This document contains no calculations or measurements, only machine-learned estimates of what each named method would give. Some random noise has been added.

If you need the relaxed work of separation for Sb(0001) on Zr-terminated ZrB₂(0001) (aluminium diboride type) with 1.57 ML of chromium trapped beneath the film (remark: not checked against measurements), estimated r²SCAN gives 2.97 J/m2.
In the estimated r²SCAN description of the Bi/SiGe(001) interface with a single boron interstitial (remark: an idealized interface), the segregation energy is -2.3 eV.
Applied to Si on O's site next to Ta on Al's site in theta-Al2O3 (C2/m), estimated HSE06 gives the pairing energy for neutral pair from neutral constituents (positive if bound) as 3.1 eV.
Question: For sodium in an interstitial position adjacent to chromium in an interstitial position in zincblende ZnSe, what is the pairing energy (positive if bound) for neutral defects in estimated HSE06? Answer: 0.8 eV.
For the binding energy of the complex (neutral defects, isolated defects minus complex) for Ca on Ge's site next to interstitial W in zinc-blende SiGe (F-43m, an ordered alloy), the estimated HSE06 value is about 2.0 eV.
Method: estimated r2SCAN+rVV10; property: work of separation (relaxed, with the impurity staying on whichever surface gives the lower energy); structure: an interface holding 7.8e14 sulfur atoms per square centimetre between Ag(001) and SiO₂(0001) (quartz structure) (remark: this method failed a lab check: a work of adhesion's change between two substrates); value: 0.3 J/m2.
Density functional theory with estimated r²SCAN puts the segregation energy (dopant energy at the best interface site minus that inside the semiconductor) for one platinum atom in an interstitial position sitting between the TiSi₂ (C54) film and the Ge(001) surface (remark: an idealized interface) at -2.9 eV.
Estimated defect binding energy (pair and separate parts all uncharged, positive means bound) for a complex of a vacant Mo site and the platinum adatom at nearest-neighbour separation in ML MoSe₂ (estimated HSE06): 4.5 eV.
This section concerns a nearest-neighbor B$_{\mathrm{i}}$–V$_{\mathrm{In}}$ pair in InP, whose binding energy (energy released on pairing) for neutral defects in estimated HSE06 is about 4.73 eV.
Going by estimated r²SCAN, the interface segregation energy (lowest-energy interface site minus semiconductor bulk site) for one nickel atom in an interstitial position at the interface between Sn (white tin) and Si(111) (remark: an idealized interface) should be -1.1 eV.
Our estimated HSE06 estimate of the binding energy (positive if they attract) (between neutral defects) for H on O's site next to interstitial H in rutile TiO2 (P42/mnm) is 1.7 eV.
The binding energy (positive if they attract) (between neutral defects) for the Pd(i)-Cl(O) complex in tetragonal strontium titanium trioxide (I4/mcm), according to estimated HSE06, is 0.2 eV.
Evaluating the segregation energy for the Cu (fcc)/Ge(110) heterointerface hosting the beryllium-on-Ge substitution (remark: an idealized interface) with estimated r²SCAN gives -0.3 eV.
The table lists the estimated HSE06 binding energy (neutral pair from neutral constituents, energy cost of separating the pair) for the tellurium-zirconium pair (Te(Ge)–Zr(Ge)) in diamond-cubic Ge as 1.3 eV.
Within estimated r²SCAN, the segregation energy per atom (most stable interface position minus a position inside the semiconductor) for the Hf₅Ga₃/SiGe(110) heterointerface hosting one zinc atom in place of a host Si atom (remark: an idealized interface) comes to -1.6 eV.
In the estimated HSE06 description of a monovacancy with four Zn substituted in its first shell in diamond cubic Si (Fd-3m), the full dissociation energy (cost of separating the cluster into a vacancy and individual dopants, all neutral) is 6.8 eV.
Estimated HSE06 predicts the binding energy (positive if they attract) (between neutral defects) for As on O's site next to Cl on O's site in HfSiO4 (I41/amd) to be about 3.9 eV.
